Machine-learning estimates, not calculations

Q: What does surrogate HSE06 give for a complex of Mo in place of one Ga atom and substitutional Si on the Ga sublattice in monoclinic Ga2O3?
A: The complex binding energy with E_F at the conduction band's bottom is 0 eV.

Q: What does ML-predicted HSE06 give for the Cl_C-N_i complex in 4H-SiC?
A: The binding energy (Fermi level at mid-gap) is 1.74 eV.

Q: What does ML-HSE06 give for a vacancy left by a missing Hf atom and the Cd-on-Hf substitution side by side in monoclinic HfO2?
A: The neutral complex dissociation energy is 1.14 eV.

Task: estimate the ML-HSE06 result for a Li_Mo substitution next to the S vacancy in 2H-MoS2.
Answer: binding energy (positive if they attract) (Fermi level at mid-gap) 1.49 eV

Q: What does ML-estimated HSE06 give for nickel at a carbon site paired with a Se_C substitution in diamond?
A: The binding energy when E_F lies at the valence band's top is 0.46 eV.

Q: What does estimated HSE06 give for the Cd_B-Na_i complex in zinc-blende BAs?
A: The complex binding energy for total charge 0 is 0.84 eV.

Q: What does ML-predicted HSE06 give for substitutional Ca on the W site directly beside the Se monovacancy in 2H-WSe2?
A: The binding energy (positive if they attract) (Fermi level at the conduction band's bottom) is 0.47 eV.

Task: estimate the ML-HSE06 result for an interstitial Li atom immediately neighbouring the H_i defect in alpha-quartz GeO2.
Answer: fixed-charge binding energy (q = 0) 1.88 eV

Q: What does surrogate HSE06 give for the nearest-neighbour configuration of the As-on-Si substitution and N substituting for O in zircon, ZrSiO4?
A: The complex binding energy, As_Si(+1) + N_O(+1) → As_Si–N_O(+2) is -0.05 eV.

Q: What does ML-HSE06 give for the 1NN complex of a single As atom replacing N with a single Si atom replacing Al in wurtzite AlN in P63mc?
A: The binding energy for As_N(0) + Si_Al(+1) → As_N–Si_Al(+1) is 0.35 eV.

Q: What does ML-predicted HSE06 give for the Fe interstitial immediately neighbouring the Y_Si substitutional defect in alpha-quartz SiO2 in P3221?
A: The binding energy of the pair in charge state +1 is 2.59 eV.

Q: What does surrogate HSE06 give for the first-neighbour pair formed by one B atom in place of a host W atom and Sr at a site normally held by W in 2H-WS2 in P63/mmc?
A: The binding energy (positive if they attract) (between neutral defects) is 1.81 eV.

Q: What does ML-predicted HSE06 give for substitutional beryllium on the silicon sublattice next to an extra, interstitial lithium atom in silicon?
A: The binding energy evaluated at mid-gap is 0.98 eV.

Task: estimate the ML-predicted HSE06 result for W substituting for In with a single Cl interstitial as its nearest neighbour in cubic In2O3.
Answer: pair binding energy for a Fermi level at mid-gap -0.99 eV

Task: estimate the surrogate HSE06 result for the Al-on-Ti substitution immediately neighbouring a single Ga atom replacing Sr in tetragonal SrTiO3.
Answer: binding energy (positive if they attract) (between neutral defects) 2.95 eV

Task: estimate the estimated HSE06 result for a germanium atom occupying an aluminum site next to a Mo_Al substitution in α-Al2O3.
Answer: energy gain upon Ge_Al(+1) + Mo_Al(+1) → Ge_Al–Mo_Al(+2) -0.35 eV